Estimates for ideal, clean interfaces

Within ML-r²SCAN+rVV10, I4/mmm WSi2(110) on Pm-3n Nb3Sn(100) is found to have an interfacial work of separation of 3.6 J m-2.
Within ML-r²SCAN+rVV10, Pm-3m ThTe(110) on P21/m Bi2In4S9(100) (remark: this method failed a lab check: work of separation) is found to have an interfacial work of separation of 1.3 J m-2.
Within ML-r²SCAN+rVV10, K2S(111) (Fm-3m) with a NdZn(110) (Pm-3m) overlayer (remark: this method failed a lab check: work of separation) is found to have an interfacial work of separation of 0.4 J m-2.
R3m NiS(10-11) on P-3m1 SiTe2(01-11) was studied in ML-r²SCAN+rVV10, where its interfacial work of separation equals 0.6 J m-2.
Within ML-r²SCAN+rVV10, HfO2(100) (P4_2/nmc) with a GdAlO3(001) (Pnma) overlayer is found to have an interfacial work of separation of 2.2 J m-2.
Cu3Al(100) (Pmmn) with a TbHg(110) (Pm-3m) overlayer was studied in ML-r²SCAN+rVV10, where its interfacial work of separation equals 2.5 J m-2.
Ac(110) (Fm-3m) with a NdB6(111) (Pm-3m) overlayer was studied in ML-r²SCAN+rVV10, where its interfacial work of separation equals 1.6 J m-2.
Fm-3m TbAs(100) on F-43m CdSe(100) was studied in ML-r²SCAN+rVV10 (remark: this method failed a lab check: work of separation), where its interfacial work of separation equals 0.9 J m-2.
Within ML-r²SCAN+rVV10, Pm-3m Ba3SnO(110) on Pm-3m KNiF3(100) (remark: this method failed a lab check: work of separation) is found to have an interfacial work of separation of 0.7 J m-2.
Within ML-r²SCAN+rVV10, CdSe(100) (F-43m) with a TiO(20-1) (C2/m) overlayer (remark: this method failed a lab check: work of separation) is found to have an interfacial work of separation of 1.5 J m-2.
Within ML-r²SCAN+rVV10, CaO2(001) (I4/mmm) with a TiGa3(112) (I4/mmm) overlayer (remark: this method failed a lab check: work of separation) is found to have an interfacial work of separation of 4.7 J m-2.
TlCl(110) (Pm-3m) with a CoGe(001) (C2/m) overlayer was studied in ML-r²SCAN+rVV10 (remark: this method failed a lab check: work of separation), where its interfacial work of separation equals 1.2 J m-2.
Within ML-r²SCAN+rVV10, Bi2Te3(0001) (R-3m) with an Y3TaO7(110) (C222_1) overlayer is found to have an interfacial work of separation of 0.4 J m-2.
Within ML-r²SCAN+rVV10, CsF(100) (Fm-3m) with a ZnSnAs2(100) (I-42d) overlayer is found to have an interfacial work of separation of 0.5 J m-2.
Within ML-r²SCAN+rVV10, R-3m KNdTe2(10-14) on I-42d MgGeP2(110) is found to have an interfacial work of separation of 0.5 J m-2.
Within ML-r²SCAN+rVV10, Pm-3m ScPd3(100) on P21212 Pd7Se4(010) is found to have an interfacial work of separation of 3 J m-2.
Within ML-r²SCAN+rVV10, Nb5B6(010) (Cmmm) with a Cu(111) (Fm-3m) overlayer is found to have an interfacial work of separation of 3.8 J m-2.
Within ML-r²SCAN+rVV10, Fm-3m YH2(111) on Pm-3m TiTc(111) is found to have an interfacial work of separation of 2.4 J m-2.
Within ML-r²SCAN+rVV10, Bi2MoO6(100) (Pca2_1) with an YSi(111) (Cmcm) overlayer (remark: this method failed a lab check: work of separation) is found to have an interfacial work of separation of 1.6 J m-2.
Pm-3n Mo3Si(100) on P21/m TaS3(10-1) was studied in ML-r²SCAN+rVV10, where its interfacial work of separation equals 2.3 J m-2.
Ti2AlN(0001) (P6_3/mmc) with an Au(100) (Fm-3m) overlayer was studied in ML-r²SCAN+rVV10, where its interfacial work of separation equals 4.5 J m-2.
YGe3(010) (Cmcm) with an Os(0001) (P6_3/mmc) overlayer was studied in ML-r²SCAN+rVV10, where its interfacial work of separation equals 4.1 J m-2.
Within ML-r²SCAN+rVV10, P4/nmm InBi(001) on P63/mmc Nb2AlC(0001) is found to have an interfacial work of separation of 2.4 J m-2.
BeTe(110) (F-43m) with a RbHoO2(10-11) (R-3m) overlayer was studied in ML-r²SCAN+rVV10, where its interfacial work of separation equals 0.7 J m-2.
Pm-3m SrMg(110) on P3221 SiO2(01-11) was studied in ML-r²SCAN+rVV10 (remark: this method failed a lab check: work of separation), where its interfacial work of separation equals 2.5 J m-2.
V3Ge(110) (Pm-3n) with a Nb2GaC(0001) (P6_3/mmc) overlayer was studied in ML-r²SCAN+rVV10, where its interfacial work of separation equals 4.6 J m-2.
Within ML-r²SCAN+rVV10, RuO2(101) (P4_2/mnm) with an YGe3(001) (Cmcm) overlayer is found to have an interfacial work of separation of 2.2 J m-2.
R-3c TeO3(01-12) on R-3c Cr2O3(10-11) was studied in ML-r²SCAN+rVV10, where its interfacial work of separation equals 2.4 J m-2.
P6222 NbGe2(10-11) on R-3 MnTiO3(01-12) was studied in ML-r²SCAN+rVV10 (remark: this method failed a lab check: work of separation), where its interfacial work of separation equals 1.4 J m-2.
Within ML-r²SCAN+rVV10, I41/amd Sn(110) on P63/mmc MnBi(10-10) is found to have an interfacial work of separation of 1.1 J m-2.
MgAg(110) (Pm-3m) with a Ta(110) (Im-3m) overlayer was studied in ML-r²SCAN+rVV10, where its interfacial work of separation equals 3.3 J m-2.
Within ML-r²SCAN+rVV10, HoRh(110) (Pm-3m) with a TaP(101) (I4_1md) overlayer is found to have an interfacial work of separation of 3.3 J m-2.